* C6H17Cl2N3O5Co (space group P-1): ML-HSE predicted band-gap energy 4.5 eV
* ZnGa2Se4 (zinc selenogallate) (space group I-4), native Se interstitial, Δμ at the growth limit of lowest defect ΔH_f: ML-r2SCAN with HSE06 band edges (remark: further charges may be stable) formation energy with the Fermi level at midgap 2.1 eV
* C2V3 (space group Pmm2): ML-r2SCAN+rVV10 predicted band-gap energy 0.0 eV
* As2S4Sr (space group P1), (012)-oriented surface: ML-r²SCAN surface formation energy 0.3 J/m2
* interface between Ba2Sc2O5 and 4H-SiC: ML-r2SCAN with hybrid band edges (remark: a learned potential made the glass; this method failed a lab check) conduction-edge offset (insulator relative to the semiconductor) 0.2 eV
* As5O12 (space group C2): ML-r2SCAN+U shear elastic modulus 38 GPa
* Mg2NbCo (space group Pnma): ML-r²SCAN formation energy 0.1 eV/atom
* amorphous SiO2/HfO2 with an oxide layer of 50% Mo and 50% Zr: ML-r²SCAN (remark: a learned potential made the glass; this method failed a lab check; the HfO2 is largely crystalline) threshold voltage shift ΔV_th -0.18 V